Estimates for ideal, clean interfaces

ML-r²SCAN+rVV10 gives orthorhombic Ni<sub>2</sub>Ge(001) grown on trigonal BeF<sub>2</sub>(10-10) (remark: this method failed a lab check: work of separation) a separation work of 0.62 J m-2.

ML-r²SCAN+rVV10 predicts that hexagonal Cd(0001) grown on hexagonal SrAg<sub>5</sub>(0001) has a separation work of 1.72 J m-2.

ML-r²SCAN+rVV10 predicts that Pnma IrGe(011) on P63/mmc Tc(0001) has a separation work of 3.51 J m-2.

ML-r²SCAN+rVV10 predicts that rhombohedral MoS<sub>2</sub>(0001) grown on orthorhombic LaFeO<sub>3</sub>(100) has a separation work of 0.42 J m-2.

ML-r²SCAN+rVV10 predicts that cubic YH<sub>2</sub>(111) grown on cubic K<sub>2</sub>Se(111) (remark: this method failed a lab check: work of separation) has a separation work of 0.24 J m-2.

ML-r²SCAN+rVV10 gives Fm-3m ThN(110) on I-42d SiO2(110) (remark: this method failed a lab check: work of separation) a separation work of 2.68 J m-2.

ML-r²SCAN+rVV10 predicts that orthorhombic Ag<sub>2</sub>SO<sub>4</sub>(011) grown on rhombohedral CaSnO<sub>3</sub>(10-14) has a separation work of 1.22 J m-2.

ML-r²SCAN+rVV10 predicts that P4/nmm CaHCl(001) on P212121 As2O5(100) has a separation work of 0.87 J m-2.

ML-r²SCAN+rVV10 gives hexagonal Ta<sub>2</sub>GaC(0001) grown on cubic BaO(100) (remark: this method failed a lab check: work of separation) a separation work of 1.3 J m-2.

ML-r²SCAN+rVV10 gives Imm2 Cu2GeTe3(010) on R-3 Ba2BiSbO6(11-20) (remark: this method failed a lab check: work of separation) a separation work of 0.54 J m-2.

ML-r²SCAN+rVV10 predicts that orthorhombic Y<sub>3</sub>Ge<sub>4</sub>(001) grown on orthorhombic Pd<sub>7</sub>Se<sub>4</sub>(010) has a separation work of 3.08 J m-2.

ML-r²SCAN+rVV10 gives cubic Nb<sub>3</sub>Ge(100) grown on monoclinic BiVO<sub>4</sub>(010) (remark: this method failed a lab check: work of separation) a separation work of 2.74 J m-2.